The numbers that follow are not calculations or measurements: all are machine-learned estimates of what the specified method would give. Some random noise has been added.

Method: ML-r2SCAN+rVV10; property: work of separation (relaxed, with the impurity staying on whichever surface gives the lower energy); structure: Sn(100) on PtSi(111) (MnP structure) with 1.00 ML of Cl between them (remark: this method has passed no lab check, and failed one on pairs that react); value: 0.61 J/m2.
The ML-r2SCAN functional places the relaxed adhesion energy (work per area to split the interface, minimized over which surface keeps the impurity) for the Sn(100)-on-FeB-type TiSi(210) interface carrying 5.5 atoms/nm² of Cl (remark: not checked against measurements) at 0.3 J/m².
What does ML-r2SCAN give for the relaxed work of adhesion of W(110) on ZrO2(101) (tetragonal zirconia structure) with H at a coverage of 1/3 ML trapped beneath the film (remark: not checked against measurements)? 1.0 J/m2.
What does ML-r2SCAN give for the interfacial work of separation of baddeleyite-type HfO2(111) covered first with 2.1 atoms of Cl per square nanometre and then with Ir(111) (remark: not checked against measurements)? 0.30 J/m2.
The ML-r2SCAN result for the relaxed film-substrate work of separation of Pt(001) deposited over 7.3 atoms of Al per square nanometre on SiO2(101) (α-cristobalite structure) (remark: not checked against measurements) is 0.11 J/m².
The ML-r2SCAN prediction for the interfacial work of separation (both surfaces relaxed, impurity retained by the one that binds it more strongly) of an overlayer of Pt3Sn(111) on fluorite-type CaF2(111) with Cl impurities at 1.3e15 cm⁻² at the buried interface (remark: not checked against measurements) is 0.0 J/m2.
The ML-r2SCAN relaxed separation work for a film of Co(0001) on BaO(001) (rock salt structure) with 3.9 C atoms per square nanometre at the interface (remark: not checked against measurements) is 1.9 J/m².
In the ML-r2SCAN description of the Pt(111)-on-rock salt-type VN(001) interface carrying 9.8 atoms/nm² of Ti (remark: not checked against measurements), the separation energy per unit area (after relaxation, impurity kept on the side that minimizes the energy) is 1.91 J/m2.
The short answer is that the ML-r2SCAN separation energy per unit area (after relaxation, impurity kept on the side that minimizes the energy) for the Ta(110)/ZrO2(101) (tetragonal zirconia structure) interface after the addition of C at 10.3 atoms per nm² (remark: not checked against measurements) is 0.33 J/m².
Based on ML-r2SCAN+rVV10, the work of separation (relaxed, with the impurity staying on whichever surface gives the lower energy) for the interface between AgMg(110) and rutile-type IrO2(100) containing a sheet density of 8.3e14 N atoms per cm² (remark: this method has passed no lab check, and failed one on pairs that react) is estimated at 2.7 J/m².
For Ni(111) on Hf-ended SrHfO3(010) (orthorhombic perovskite structure) with C at a dose of 1.3e15 cm^-2 between them (remark: not checked against measurements), the relaxed film-substrate work of separation expected from ML-r2SCAN is about 0.53 J/m2.
For an overlayer of Pd(001) on BaO-ended cubic perovskite-type BaTiO3(001) with 3.8 atoms of S per square nanometre at the buried interface (remark: not checked against measurements), we find the ML-r2SCAN relaxed interfacial work of separation to be 0.4 J/m2.
ML-r2SCAN puts the film-substrate work of separation (including relaxation, with the impurity remaining on the surface where it is more stable) for CeO2(111) (fluorite structure) coated with Ir(111), with 5.6 atoms/nm² of B at the boundary (remark: not checked against measurements) at about 2.1 J/m².
For the separation energy per unit area (after relaxation, impurity kept on the side that minimizes the energy) of rock salt-type LiCl(001) coated with Hf(0001), with an amount of C equivalent to 0.40 ML at the boundary (remark: not checked against measurements), ML-r2SCAN yields 0.4 J/m².
The value we adopt for the ML-r2SCAN+rVV10 work of separation (relaxed separated slabs minus the joined interface, per unit area, with the impurity on its preferred side) of a film of In(101) on Al-ended LiAlO2(101) (γ-LiAlO2 structure) with P at 1/3 monolayer coverage at the interface (remark: this method failed a lab check: a work of adhesion's change between two substrates) is 1.26 J/m².
Entry for the TiN(001)/ζ-Fe2N-type V2C(110) interface after the addition of O at 0.17 monolayer coverage (remark: not checked against measurements): ML-r2SCAN work of separation = 1.15 J/m2.
